Machine-learning estimates, not calculations

alpha-quartz silica, As_{Si}-Nb_{Si} pair by surrogate HSE06 (remark: shallow levels aren't counted) => transition level above valence band (0/-1) 5.69 eV
zinc blende ZnS (F-43m, cubic), Ag_{Zn}-Mn_{i} pair by estimated HSE06 (remark: shallow levels aren't counted) => transition level above valence band (0/-1) 3.11 eV
rutile germanium dioxide, diffusion of interstitial vanadium, q = +2 by estimated r²SCAN => migration barrier 1.15 eV
alpha-Al2O3 (R-3c), Ag on Al's site next to Sr on Al's site by ML-estimated HSE06 => binding energy (positive if they attract) (between neutral defects) 1.05 eV
monoclinic hafnium oxide (P21/c, monoclinic), Vac_{Hf}-Cu_{i} pair by ML-predicted HSE06 => binding energy (positive if they attract) (between neutral defects) 6.87 eV
rhombohedral lanthanum aluminate (R-3c, rhombohedral), Cl_{O}-N_{O} pair by surrogate HSE06 => binding energy (positive if they attract) (Cl_O(+1) + N_O(+1) → Cl_O–N_O(+2)) 0.28 eV
Ge (germanium), Si_{Ge}-Cu_{i} pair by ML-predicted HSE06 => binding energy (positive if they attract) (Si_Ge(0) + Cu_i(+1) → Si_Ge–Cu_i(+1)) 0.04 eV
InGaZnO4 (IGZO) (P2/m, monoclinic), Lu_{Ga}-Re_{Zn} pair, an ordered alloy by ML-estimated HSE06 (remark: shallow levels aren't counted) => transition level above valence band (+3/+2) 1.67 eV